Estimates for ideal, clean interfaces

{"compound": "LaMg(110) [Pm-3m] grown on BaSe(100) [Fm-3m]", "method": "ML-predicted r2SCAN+rVV10", "remark": "this method failed a lab check: work of separation", "ideal work of separation [J/m²]": 0.63}
{"compound": "interface between Sr(001) and matlockite-type BiOCl(001)", "method": "ML-predicted r2SCAN+rVV10", "remark": "this method failed a lab check: a work of adhesion's change between two substrates", "ideal work of separation [J/m²]": 0.82}
{"compound": "Zr2InN(0001) [P63/mmc] grown on ScCl3(0001) [R-3]", "method": "ML-predicted r2SCAN+rVV10", "remark": "this method failed a lab check: work of separation", "ideal work of separation [J/m²]": 0.44}
{"compound": "C2/c GdNbO4(110) on Fm-3m NaI(100)", "method": "ML-predicted r2SCAN+rVV10", "ideal work of separation [J/m²]": 0.53}